ML estimates for known or invented materials.

Calculations on amorphous 82In2O3·18Ta2O5 with ML-r2SCAN+rVV10 (remark: a learned potential made the glass) yield a density of 7.23 g/cm³. Calculations on amorphous Ge8Sb25Te37Se30 with ML-r2SCAN+rVV10 (remark: a learned potential made the glass) yield a density of 5.37 g/cm³. Calculations on amorphous Zr21Te53Se26 with ML-r2SCAN+rVV10 (remark: a learned potential made the glass) yield a density of 5.32 g/cm³. Calculations on amorphous 25Al2O3·22.1Nb2O5·32.4TiO2·20.6HfO2 with ML-r2SCAN+rVV10 (remark: a learned potential made the glass) yield a density of 4.81 g/cm³.